Estimates, from a fitted model

Columns: ML-estimated band gap [eV]; ML-estimated static dielectric constant; ML-estimated modulus of elasticity [GPa]
Ni0.9Au0.1I2: 1.66, 7.4, 25.8
Cu5 N3 (space group Cmmm, orthorhombic): 1.23, 11, 97
ordered Ca<sub>0.5</sub>Sr<sub>0.5</sub>LaGeN<sub>3</sub>: 2.79, 21, 148
NaInS6F2: 2.37, 9, 26.3
Sb<sub>0.9</sub>As<sub>0.1</sub>F<sub>3</sub>: 5.06, 13, 25.9
Pd<sub>0.85</sub>Pt<sub>0.15</sub>Se<sub>2</sub>: 0.55, 21, 61
Li1 O6 Te2 Y1: 3.86, 12, 68
Ba2SmBiTe5: 1.00, 29, 47.3
Ga<sub>0.98</sub>Al<sub>0.02</sub>Ta<sub>4</sub>Se<sub>8</sub> (space group F-43m, cubic): 0.11, 16, 94
Fe1 N1 O3 Se1: 2.47, 10, 60
SrCr0.9P0.1Si4O10: 3.99, 6.6, 103
YInO2F2: 5.12, 14, 152
Mg<sub>0.31</sub>Fe<sub>0.69</sub>O: 2.07, 15, 178
Fe1 Ge1 H2 O4: 2.96, 7.8, 83
Eu<sub>1.2</sub>Sr<sub>1.8</sub>Ga<sub>2</sub>As<sub>4</sub>: 0.66, 16, 72
As4 Ba2 Cd1 Li3 Pr1: 0.92, 20, 79
InS<sub>0.99</sub>Se<sub>0.01</sub>: 1.88, 15, 52
S2 Si1 Sr2 Te2: 2.11, 11, 45.1
Co<sub>0.1</sub>Fe<sub>0.9</sub>AgO<sub>2</sub>: 1.84, 15, 109
SrTi<sub>0.91</sub>Nb<sub>0.09</sub>O<sub>3</sub>: 3.17, 280, 253
Ge1 Se4 Si3 Sr4 Te7: 1.41, 13, 38.1
Na2 Nb2 S6 Ta1: 0.68, 16, 100
B12 O20 Sn1: 5.32, 5.8, 107
Cd6HfS8 (space group Fm-3m): 2.18, 17, 67
Ce0.97Gd0.03O2: 3.23, 24, 218
Pt<sub>0.94</sub>Sn<sub>0.06</sub>Se: 0.85, 17, 78
Sr3N2: 0.99, 17, 69
H19 Hg7 K19 N4 Sb19 Zr4: 0.80, 15, 30.0
BaCu2Si0.64Ge0.36Se4 (space group P3221): 2.20, 11, 63
ZnAgPSe4: 2.13, 10, 49.1
Eu<sub>0.5</sub>Sr<sub>0.5</sub>Zn<sub>2</sub>As<sub>2</sub> (space group P-3m1, trigonal): 0.93, 19, 84
O3 P1 Ru1: 1.91, 7.2, 94